Machine-learning estimates, not calculations

- CsCl-type TbZn(100)/tetragonal MoO2(001): ML-estimated r²SCAN+rVV10 work of separation 4.04 J/m²
- γ′-Cu3Al(100)/CsCl-type LiTl(110): ML-estimated r²SCAN+rVV10 work of separation 1.73 J/m²
- tetragonal CoPt(001)/monoclinic Pt3Si(10-1): ML-estimated r²SCAN+rVV10 work of separation 3.67 J/m²
- P63/mmc Cr2AlC(0001) on R-3m RbTmO2(0001): ML-estimated r²SCAN+rVV10 (remark: this method failed a lab check: work of separation) work of separation 0.5 J/m²
- P-62m TaN(10-11) on P6/mmm LaGa2(0001): ML-estimated r²SCAN+rVV10 work of separation 2.45 J/m²
- rock-salt NdSb(100)/perovskite Ti3AlC(110): ML-estimated r²SCAN+rVV10 work of separation 2.31 J/m²
- Cmcm Fe3Al2Si4(010) on Fm-3m RbH(110): ML-estimated r²SCAN+rVV10 (remark: this method failed a lab check: work of separation) work of separation 0.94 J/m²
- MoSi2-type TaNi2(112)/tetragonal NbP(103): ML-estimated r²SCAN+rVV10 work of separation 3.93 J/m²
- Pt(001) on a Zr-terminated ZrB2(0001) (aluminium diboride structure) substrate: ML-estimated r²SCAN+rVV10 (remark: this method has passed no lab check, and failed one on pairs that react) work of separation 6.65 J/m²
- orthorhombic Ag3Sn(001)/tetragonal NbP(001): ML-estimated r²SCAN+rVV10 work of separation 2.89 J/m²